Crystal, Space group, Method, Electron work function [eV]
Ac2CoFeSb4 (010), I222, ML-PBEsol, 3.95
AlPtY (101), Pnma, ML-r2SCAN, 3.10
Mg2Sb (10-10), P-62m, ML-r2SCAN, 3.50
C2CrLaMn (0001), P-31m, ML-r2SCAN, 2.44